Estimated by a model fitted to DFT

| formula | symmetry | case | theory | complex binding energy (positive means attraction) for Fermi energy at the conduction band edge [eV] |
|---|---|---|---|---|
| zinc-blende GaAs | F-43m | Nb on Ga's site next to interstitial K | estimated HSE06 hybrid DFT | 0.23 |